a film of amorphous Sc₀.₈Zr₀.₂Se₁.₆ on 4H-SiC was studied in ML-r2SCAN with hybrid band edges (remark: a learned potential made the glass; this method failed a lab check), where its conduction band offset (Sc₀.₈Zr₀.₂Se₁.₆ relative to 4H-SiC) equals 0.16 eV.